{"compound": "β-ScY0.75In0.25O3/β-Ga1.75Al0.25O3, strained to β-Ga2O3 (001)", "method": "an ML model of a dielectric-dependent hybrid with spin–orbit coupling", "remark": "this method failed a lab check", "CBO (β-Al0.25Ga1.75O3 relative to β-ScIn0.25Y0.75O3) [eV]": -1.5}
{"compound": "β-Ga1.25Al0.75O3/β-Al1.25In0.5Ga0.25O3, strained to β-Al0.75In0.5Ga0.75O3 (010)", "method": "an ML model of a dielectric-dependent hybrid with spin–orbit coupling", "remark": "this method failed a lab check", "CBO (β-Al1.25In0.5Ga0.25O3 relative to β-Al0.75Ga1.25O3) [eV]": -0.3}
{"compound": "PbSnO3/SrHf0.75Zr0.25O3, strained to PbSnO3 (001)", "method": "an ML model of a dielectric-dependent hybrid with spin–orbit coupling", "remark": "this method failed a lab check", "CBO (SrZr0.25Hf0.75O3 relative to PbSnO3) [eV]": 2.2}
{"compound": "K0.5Na0.5TaO3/SrSnO3 on PbSnO3(001)", "method": "an ML model of a dielectric-dependent hybrid with spin–orbit coupling", "remark": "this method failed a lab check", "CBO (SrSnO3 relative to K0.5Na0.5TaO3) [eV]": -0.1}
{"compound": "β-Al0.25Ga1.75O3/β-AlLu0.25Ga0.75O3 on β-Al1.5Ga0.5O3(001)", "method": "an ML model of a dielectric-dependent hybrid with spin–orbit coupling", "remark": "this method failed a lab check", "CBO (β-AlLu0.25Ga0.75O3 relative to β-Al0.25Ga1.75O3) [eV]": 0.9}
{"compound": "β-Al0.25Ga1.75O3/β-Al0.5In0.5GaO3 on β-Al1.25Ga0.75O3(−201)", "method": "an ML model of a dielectric-dependent hybrid with spin–orbit coupling", "remark": "this method failed a lab check", "CBO (β-Al0.5In0.5GaO3 relative to β-Al0.25Ga1.75O3) [eV]": -0.2}
{"compound": "Ag0.5Na0.5NbO3/BaTiO3, strained to BaSn0.25Ti0.75O3 (001)", "method": "an ML model of a dielectric-dependent hybrid with spin–orbit coupling", "remark": "this method failed a lab check", "CBO (BaTiO3 relative to Na0.5Ag0.5NbO3) [eV]": 0.3}
{"compound": "β-Ga1.25Al0.75O3/β-In0.25Al0.75GaO3, strained to β-Al1.5In0.5O3 (010)", "method": "an ML model of a dielectric-dependent hybrid with spin–orbit coupling", "remark": "this method failed a lab check", "CBO (β-Al0.75In0.25GaO3 relative to β-Al0.75Ga1.25O3) [eV]": -0.3}
{"compound": "Pb0.5Ca0.5HfO3/LaScO3, strained to CaTiO3 (001)", "method": "an ML model of a dielectric-dependent hybrid with spin–orbit coupling", "remark": "this method failed a lab check", "CBO (LaScO3 relative to Ca0.5Pb0.5HfO3) [eV]": 0.9}
{"compound": "KTaO3/CaHf0.25Zr0.75O3, strained to PbHf0.5Ti0.5O3 (001)", "method": "an ML model of a dielectric-dependent hybrid with spin–orbit coupling", "remark": "this method failed a lab check", "CBO (CaZr0.75Hf0.25O3 relative to KTaO3) [eV]": 2.2}
{"compound": "Pb0.5Sr0.5HfO3/Pb0.5Ba0.5HfO3, strained to Sr0.5Ca0.5SnO3 (001)", "method": "an ML model of a dielectric-dependent hybrid with spin–orbit coupling", "remark": "this method failed a lab check", "CBO (Ba0.5Pb0.5HfO3 relative to Sr0.5Pb0.5HfO3) [eV]": -0.4}
{"compound": "YLuO3/Pb0.5Ca0.5ZrO3, strained to NdScO3 (001)", "method": "an ML model of a dielectric-dependent hybrid with spin–orbit coupling", "remark": "this method failed a lab check", "CBO (Ca0.5Pb0.5ZrO3 relative to YLuO3) [eV]": -1.5}
{"compound": "PbTiO3/KTa0.5Nb0.5O3 on KNbO3(001)", "method": "an ML model of a dielectric-dependent hybrid with spin–orbit coupling", "remark": "this method failed a lab check", "CBO (KTa0.5Nb0.5O3 relative to PbTiO3) [eV]": -0.2}
{"compound": "β-Ga1.75In0.25O3/β-Ga1.25Al0.75O3, strained to β-Al0.5In0.5GaO3 (010)", "method": "an ML model of a dielectric-dependent hybrid with spin–orbit coupling", "remark": "this method failed a lab check", "CBO (β-Al0.75Ga1.25O3 relative to β-In0.25Ga1.75O3) [eV]": 0.9}
{"compound": "Ag0.5K0.5NbO3/LaLu0.25Al0.75O3, strained to BaHf0.75Ti0.25O3 (001)", "method": "an ML model of a dielectric-dependent hybrid with spin–orbit coupling", "remark": "this method failed a lab check", "CBO (LaAl0.75Lu0.25O3 relative to K0.5Ag0.5NbO3) [eV]": 3.0}
{"compound": "PbTi0.5Sn0.5O3/LaScO3, strained to PbSnO3 (001)", "method": "an ML model of a dielectric-dependent hybrid with spin–orbit coupling", "remark": "this method failed a lab check", "CBO (LaScO3 relative to PbSn0.5Ti0.5O3) [eV]": 2.2}
{"compound": "β-In0.5Al0.5GaO3/β-Ga1.25Al0.75O3, strained to β-Al0.5Ga1.5O3 (001)", "method": "an ML model of a dielectric-dependent hybrid with spin–orbit coupling", "remark": "this method failed a lab check", "CBO (β-Al0.75Ga1.25O3 relative to β-Al0.5In0.5GaO3) [eV]": 0.7}
{"compound": "β-Ga1.5Al0.5O3/β-In0.5Al1.5O3, strained to β-Al0.75Ga1.25O3 (001)", "method": "an ML model of a dielectric-dependent hybrid with spin–orbit coupling", "remark": "this method failed a lab check", "CBO (β-Al1.5In0.5O3 relative to β-Al0.5Ga1.5O3) [eV]": 0.3}
{"compound": "KSb0.75Ta0.25O3/CaZrO3, strained to SrTiO3 (001)", "method": "an ML model of a dielectric-dependent hybrid with spin–orbit coupling", "remark": "this method failed a lab check", "CBO (CaZrO3 relative to KTa0.25Sb0.75O3) [eV]": 3.2}
{"compound": "Sr0.5Pb0.5Zr0.75Sn0.25O3/Sr0.5Ba0.5HfO3, strained to K0.5Ag0.5NbO3 (001)", "method": "an ML model of a dielectric-dependent hybrid with spin–orbit coupling", "remark": "this method failed a lab check", "CBO (Ba0.5Sr0.5HfO3 relative to Sr0.5Pb0.5Zr0.75Sn0.25O3) [eV]": 0.6}
{"compound": "LaSc0.25Al0.75O3/KTaO3, strained to PrScO3 (001)", "method": "an ML model of a dielectric-dependent hybrid with spin–orbit coupling", "remark": "this method failed a lab check", "CBO (KTaO3 relative to LaAl0.75Sc0.25O3) [eV]": -2.2}
{"compound": "LaInO3/SrZrO3, strained to SrZrO3 (001)", "method": "an ML model of a dielectric-dependent hybrid with spin–orbit coupling", "remark": "this method failed a lab check", "CBO (SrZrO3 relative to LaInO3) [eV]": 0.4}
{"compound": "β-Al0.5In0.25Ga1.25O3/β-Ga1.25Al0.75O3, strained to β-Al0.5Ga1.5O3 (−201)", "method": "an ML model of a dielectric-dependent hybrid with spin–orbit coupling", "remark": "this method failed a lab check", "CBO (β-Al0.75Ga1.25O3 relative to β-Al0.5In0.25Ga1.25O3) [eV]": 0.3}
{"compound": "BaSnO3/Pb0.5Ba0.5SnO3, strained to SrZrO3 (001)", "method": "an ML model of a dielectric-dependent hybrid with spin–orbit coupling", "remark": "this method failed a lab check", "CBO (Ba0.5Pb0.5SnO3 relative to BaSnO3) [eV]": 0.2}
{"compound": "Ba0.5Pb0.5Zr0.25Hf0.75O3/LaSc0.5Al0.5O3, strained to Ba0.5Pb0.5SnO3 (001)", "method": "an ML model of a dielectric-dependent hybrid with spin–orbit coupling", "remark": "this method failed a lab check", "CBO (LaAl0.5Sc0.5O3 relative to Ba0.5Pb0.5Zr0.25Hf0.75O3) [eV]": 1.4}
{"compound": "LaLu0.75Y0.25O3/SrTiO3 on PrScO3(001)", "method": "an ML model of a dielectric-dependent hybrid with spin–orbit coupling", "remark": "this method failed a lab check", "CBO (SrTiO3 relative to LaLu0.75Y0.25O3) [eV]": -3.3}
{"compound": "Ca0.5Sr0.5SnO3/LaY0.5Al0.5O3, strained to KNbO3 (001)", "method": "an ML model of a dielectric-dependent hybrid with spin–orbit coupling", "remark": "this method failed a lab check", "CBO (LaAl0.5Y0.5O3 relative to Sr0.5Ca0.5SnO3) [eV]": 2.8}
{"compound": "β-Al0.25In0.25Ga1.5O3/β-Ga0.75Al1.25O3, strained to β-Al0.5Ga1.5O3 (010)", "method": "an ML model of a dielectric-dependent hybrid with spin–orbit coupling", "remark": "this method failed a lab check", "CBO (β-Al1.25Ga0.75O3 relative to β-Al0.25In0.25Ga1.5O3) [eV]": 1.4}
{"compound": "BaZrO3/AgTaO3 on SrZr0.5Hf0.5O3(001)", "method": "an ML model of a dielectric-dependent hybrid with spin–orbit coupling", "remark": "this method failed a lab check", "CBO (AgTaO3 relative to BaZrO3) [eV]": -1.2}
{"compound": "SrTi0.5Sn0.5O3/BaZrO3, strained to BaSnO3 (001)", "method": "an ML model of a dielectric-dependent hybrid with spin–orbit coupling", "remark": "this method failed a lab check", "CBO (BaZrO3 relative to SrSn0.5Ti0.5O3) [eV]": 0.4}
{"compound": "PbZr0.75Ti0.25O3/Ba0.5Ca0.5HfO3 on BaSnO3(001)", "method": "an ML model of a dielectric-dependent hybrid with spin–orbit coupling", "remark": "this method failed a lab check", "CBO (Ba0.5Ca0.5HfO3 relative to PbZr0.75Ti0.25O3) [eV]": 1.6}
{"compound": "β-Al0.5In0.25Ga1.25O3/β-Al1.25In0.25Ga0.5O3, strained to β-Al0.25Ga1.75O3 (−201)", "method": "an ML model of a dielectric-dependent hybrid with spin–orbit coupling", "remark": "this method failed a lab check", "CBO (β-Al1.25In0.25Ga0.5O3 relative to β-Al0.5In0.25Ga1.25O3) [eV]": 0.5}